# Approximate values from a learned model for materials that may not exist

crystal & symmetry & theory & CBM effective mass [mₑ] \\
\hline
C$_{14}$H$_{18}$N$_{2}$O$_{5}$ & P$\bar{1}$, #2 & ML-r2SCAN+rVV10 & 7.5 \\
C$_{11}$H$_{21}$O$_{2}$As & P$\bar{1}$, #2 & ML-r2SCAN+rVV10 & 4.0 \\